Machine-learning estimates for real and hypothetical materials (not simulated directly):

[ML-r2SCAN+rVV10] tetragonal Zr-Co-Ba compound ZrCo6Ba [P4/mmm]: bulk elastic modulus = 79 GPa
[ML-HSE06+SOC] junction between Ge0.9375Si0.0625 and Sn0.09375Si0.90625 (substrate: Ge(110)) (remark: this method failed a lab check): conduction band offset (Si0.90625Sn0.09375 relative to Si0.0625Ge0.9375) = -0.3 eV
[ML-DFT-r2SCAN] rhombohedral Ag5Au5LaPrY8 [R-3m]: bulk elastic modulus = 72 GPa
[ML-r2SCAN+rVV10] Rh(001) on NbN(110) (rock salt structure) (remark: this method failed a lab check): work of separation = 4.4 J/m²
[ML-DFT-r2SCAN] Cs2Mn4Al3Hg2 [I4/mmm]: plasma energy ħω_p = 2.5 eV
[ML-r2SCAN with hybrid band edges] amorphous Sr0.9Si0.1O1.1 on Si (remark: a learned potential made the glass; this method failed a lab check): ΔEc (barrier for electrons) = 1.1 eV
[ML-r2SCAN with HSE06 band edges] tetragonal NaZn2AlSe4 (sodium zinc aluminum selenide) [I-42m], N substitutional on Se (remark: further charges may be stable): (0/−1) charge transition level above the VBM = 0.5 eV
[ML-r2SCAN with HSE06 band edges] orthorhombic BaNdGaO4 (barium neodymium gallium oxide) [P2_12_12_1], Mg substitutional on Nd (remark: further charges may be stable; 4f levels left out): (0/−1) charge transition level above the VBM = 1.2 eV
[ML-r2SCAN with HSE06 band edges] HfC on AlN(10-10) (remark: this method failed a lab check): electron Schottky barrier = 2.6 eV
[ML-DFT-r2SCAN] monoclinic AuCl4HgO12 [C2]: effective mass of electrons = 17 m0
[ML-DFT-r2SCAN] tetragonal Sc-Ga-Al compound Sc5Ga4Al [P4/mmm]: bulk elastic modulus = 83 GPa
[ML-DFT-HSE06] cubic Bi2LaO9Sr2Ta [P2_13]: ε∞ = 4.1
[ML-DFT-r2SCAN] hexagonal Nb-Sn compound Nb2Sn [P6_3/mmc]: estimated energy gap = 0.0 eV
[ML-r2SCAN+rVV10] amorphous Sb38Ga16Te46 (remark: a learned potential made the glass): material density = 5.7 g cm⁻³
[ML-r2SCAN with hybrid band edges] amorphous Nb0.8Ta0.2O2.5 on a 4H-SiC substrate (remark: a learned potential made the glass; this method failed a lab check): ΔEc (barrier for electrons) = -0.1 eV
[ML-DFT-r2SCAN] a-La16Ge17Si10Se57 (remark: a learned potential made the glass): DC dielectric constant = 15